{"compound": "IrNi₇", "space_group": "P-6m2", "method": "ML-DFT (r2SCAN)", "resistivity times mean free path along best axis [×10⁻¹⁶ Ω m²]": 7.1}